{"compound": "BaTaF7", "space_group": "No. 205", "system": "sulfur substitutional on fluorine", "method": "ML-HSE06", "remark": "further charges may be stable", "trap level Et − Ev (+1/0) [eV]": 3.89}
{"compound": "BaScF5", "space_group": "No. 19", "system": "europium substitutional on scandium", "method": "ML-DD-RSH-CAM", "remark": "further charges may be stable", "trap level Et − Ev (+1/0) [eV]": 3.56}
{"compound": "strontium stannate (SrSnO3)", "space_group": "No. 140", "system": "silicon substitutional on tin", "method": "ML-r2SCAN with HSE06 band edges", "remark": "further charges may be stable", "trap level Et − Ev (+1/0) [eV]": 0.91}
{"compound": "SrCa2P2", "space_group": "No. 164", "system": "sulfur substitutional on phosphorus", "method": "ML-r2SCAN+rVV10 with HSE06 band edges", "remark": "further charges may be stable", "trap level Et − Ev (+1/0) [eV]": 2.27}